At the ML-r²SCAN+rVV10 with HSE06 band edges level, tetragonal Mo3B2 (100) on a cubic barium zirconate (100) substrate (remark: this method failed a lab check) shows an electron barrier of 1.3 eV.
According to ML-r²SCAN+rVV10 with HSE06 band edges, body-centered cubic sodium (100) on a hexagonal molybdenum disulfide (0001) substrate, lattice match 2 (remark: this method failed a lab check) has an electron barrier of 0.4 eV.